Estimated by a model fitted to DFT

1. film of Nb3Se4 (10-10) on MnIr (110): ML-r2SCAN+rVV10 interface separation energy 2.1 J m-2
2. Y (0001)/graphite-type C (0001) interface: ML-r2SCAN+rVV10 (remark: this method failed its lab check) work of interfacial separation per unit area 1 J m-2
3. film of SrSi6N8 (100) on SrIn2O4 (001): ML-r2SCAN+rVV10 interface separation energy 2.02 J m-2
4. film of VB (111) on Cu3Ge (100): ML-r2SCAN+rVV10 interface separation energy 3.13 J m-2
5. film of CoGa3 (001) on PtGeSe (100): ML-r2SCAN+rVV10 (remark: this method failed a lab check: work of separation) interface separation energy 2.27 J m-2
6. film of Hf5Ge3 (10-10) on K2SiF6 (110): ML-r2SCAN+rVV10 (remark: this method failed a lab check: work of separation) interface separation energy 0.9 J m-2
7. film of tetragonal BaTiO3 (110) on K2Te (110): ML-r2SCAN+rVV10 interface separation energy 0.73 J m-2
8. film of PtGe2 (110) on Ba2ZnO3 (001): ML-r2SCAN+rVV10 (remark: this method failed a lab check: work of separation) interface separation energy 1.06 J m-2
9. film of CoAl (100) on Cu3NbSe4 (100): ML-r2SCAN+rVV10 (remark: this method failed a lab check: work of separation) interface separation energy 2.63 J m-2
10. I4/mcm Ta2B(001) on Im-3m V(100): ML-r2SCAN+rVV10 interface separation energy 5.18 J m-2
11. film of AlInAs2 (100) [zincblende (110)] on Ba2In2O5 (100): ML-r2SCAN+rVV10 interface separation energy 2.64 J m-2
12. film of BP (110) on RbNdSe2 (10-14): ML-r2SCAN+rVV10 interface separation energy 0.58 J m-2